Surrogate-model predictions

- hexagonal GaN, V_N defect immediately neighbouring the N vacancy: ML-estimated HSE06 (remark: shallow levels aren't counted) transition level above valence band (+1/0) 2.48 eV
- crystalline InGaZnO4, with Ga and Zn ordered in rows, As on Zn's site next to Ge on Ga's site: ML-estimated HSE06 binding energy at E_F = mid-gap -0.81 eV
- SiGe, ordered as zinc blende (the real alloy is random), nearest-neighbour pair of a single In atom replacing Si and the N_i defect: ML-HSE06 binding energy (positive if they attract) (Fermi level at the valence band's top) 0.57 eV
- α-Al2O3, Si atom occupying an Al site paired with a Si_O substitution: ML-predicted HSE06 binding energy, neutral complex from neutral partners 4.99 eV
- bixbyite In2O3 (Ia-3), Ba substituting for In in the first coordination shell of an interstitial Ni atom: estimated HSE06 binding energy for all-neutral constituents 2.29 eV
- monoclinic ZrO2 (P21/c), nearest-neighbor pair of an extra, interstitial Cl atom and I replacing an O atom: ML-predicted HSE06 (remark: shallow levels aren't counted) thermodynamic charge transition level (+4/+2) from the valence band 0.63 eV
- TiO2, -3 state of vacancy-assisted As on Ti sites (with V_Ti), rutile: ML-predicted r2SCAN rate-limiting migration barrier 1.85 eV
- β-Ga2O3, Ni in interstitial configuration in charge state 0: surrogate HSE06 hopping barrier for long-range diffusion 0.34 eV